# Properties predicted by machine learning (not first-principles results)

According to ML-r2SCAN, the Ti host with Ca solute at T = 850 K has a GB segregation free energy of -0.31 eV.